## La0.5Bi0.5InO3/BaSnO3 on Ca0.5Pb0.5SnO3(001)
an ML model of a dielectric-dependent hybrid with spin–orbit coupling results
remark: this method failed a lab check
VBM of La0.5Bi0.5InO3 relative to BaSnO3: 1.43 eV